hexagonal CaZrTi3Cd3Co (P6/mmm) | ML-r2SCAN+rVV10 | formation enthalpy: -0.1 eV atom⁻¹
gadolinium antimonide (100) (Fm-3m) covered by lanthanum copper oxyselenide (102) (P4/nmm) | ML-r2SCAN+rVV10 (remark: this method failed a lab check) | work of separation: 1.0 J/m2
orthorhombic Pb3ZrF10 (Cmcm) | ML-r²SCAN | hole effective mass: 5 mₑ
TaNi2Ga on AlGaAs2(001) | ML-r2SCAN with HSE06 band edges (remark: this method failed a lab check) | electron injection barrier: 0.9 eV
TaPd2 on InGaP2(110) | ML-r2SCAN with HSE06 band edges (remark: this method failed a lab check) | electron injection barrier: 0.8 eV
orthorhombic Ca4MgSi2N6 (Fddd), neodymium incorporated on the calcium sublattice, at the defect's most favorable μ limit | ML-r2SCAN with HSE06 band edges (remark: further charges may be stable) | defect formation energy at mid-gap: 0.1 eV
orthorhombic AlSn8Si7F48 (Fmmm) | ML-r2SCAN0 | formation enthalpy: -3.1 eV atom⁻¹
BaRhSb2 (Cmcm), (011) surface | ML-r2SCAN+rVV10 | work function φ: 3.3 eV